ML estimates for possibly hypothetical materials (not calculations):

cubic Co2 N3 Th4 in #221 by ML-r2SCAN -> compression modulus 151 GPa
tetragonal Mn1 O4 W1 in #141 by ML-r2SCAN+U -> compression modulus 99 GPa
triclinic Cd1 Mg1 Na4 O8 Si2 in #2 by ML-r2SCAN+rVV10 -> compression modulus 79 GPa
ZrTi2Te4 in C2/m by ML-r2SCAN+rVV10 -> compression modulus 58 GPa
monoclinic Br2 Fe2 S1 in #11 by ML-r2SCAN+rVV10 -> compression modulus 21.9 GPa
Lu2(CN2)3 in C2/m by ML-r2SCAN -> compression modulus 105 GPa
SrAgBi in P63/mmc by ML-r2SCAN+rVV10 -> compression modulus 43.2 GPa
Y6GeTe4Se2 in P-1 by ML-r2SCAN+rVV10 -> compression modulus 62 GPa